Every entry in this file is a machine-learned estimate of what the listed functional would return, not a calculated or measured result. Some random noise has been added.

ML-DFT (r2SCAN) predicts the best-site segregation energy for the AuSn/Si(100) heterointerface hosting an extra vanadium atom between lattice sites (remark: an idealized interface) to be -1.14 eV.
The ML-hybrid DFT (HSE06) prediction for the binding energy Eb for neutral defects (energy released on pairing) of Zr on Ge's site next to interstitial Au in zinc-blende SiGe (F-43m, an ordered alloy) is about 2.7 eV.
Modelling Si on C's site next to vanadium on C's site in C (Fd-3m) with ML-hybrid DFT (HSE06), one finds that the pairing energy (positive means attraction) for neutral defects is -0.28 eV.
With exchange and correlation described by ML-hybrid DFT (HSE06), the total neutral-cluster binding energy for a dopant-vacancy complex of composition C2InV in diamond-cubic Ge (Fd-3m) is about 1.1 eV.
